These calculated values have been blurred a little, so none is exact.

For the transition level (+1/-1) below Ec of substitutional lanthanum on the zirconium site paired with an oxygen vacancy (La_Zr–V_O) in zircon-type ZrSiO₄, approximate HSE06 yields 3.08 eV.
Here the donor ionization energy (+1/0) for a substitutional nitrogen impurity paired with an oxygen interstitial (N_Si–Oᵢ) in diamond cubic silicon is given by approximate HSE06 as about 1.2 eV.
Checked the approximate HSE06 transition level (+2/0) below Ec for F on N's site in wurtzite GaN (P63mc) and got 0.63 eV.
For substitutional magnesium on the silicon site paired with a fluorine interstitial (Mg_Si–Fᵢ) in alpha-quartz silica (remark: Mg_Si–F_i(-3) may not be converged; Mg_Si–F_i can rearrange into a lower defect), the triple acceptor level (-2/-3) below Ec expected from approximate HSE06 is about 2.92 eV.
For a substitutional sulfur impurity (S_C) in cubic diamond (carbon), the donor ionization energy (+1/0) expected from approximate HSE06 is about 1.73 eV.
The triple donor level (+3/+2) below Ec that approximate HSE06 assigns to a nitrogen interstitial (Nᵢ) in monoclinic hafnium oxide (remark: N_i can rearrange into a lower defect) is about 4.5 eV.
The value we adopt for the approximate HSE06 double acceptor level (-1/-2) below Ec of substitutional titanium on the silicon site paired with a carbon vacancy (Ti_Si–V_C) in 4H-silicon carbide is 0.67 eV.
Within the approximate HSE06 approximation, the double acceptor level (-1/-2) below Ec for substitutional carbon on the boron site paired with substitutional oxygen on the nitrogen site (C_B–O_N) in h-boron nitride takes the value 0.68 eV.
The approximate HSE06 value of the double donor level (+2/+1) below Ec for interstitial H next to interstitial N in wurtzite AlN (P63mc) is 4.95 eV.
Estimated transition level (+7/+3) below Ec for substitutional carbon on the oxygen site paired with substitutional tantalum on the hafnium site (C_O–Ta_Hf) in HZO (Pc, an ordered alloy) (remark: the host may rearrange around C_O–Ta_Hf(+7); C_O–Ta_Hf(+7) may not be converged) (approximate HSE06): 3.1 eV.
Our approximate HSE06 estimate of the double donor level (+2/+1) below Ec for substitutional silicon on the scandium site paired with substitutional zirconium on the scandium site (Si_Sc–Zr_Sc) in cubic scandium oxide (Ia3̄) is 1.17 eV.
